Compound  Symmetry  Functional  Effective mass of holes [m0]
FrRb2SiF7  P4/mbm  ML-r²SCAN  4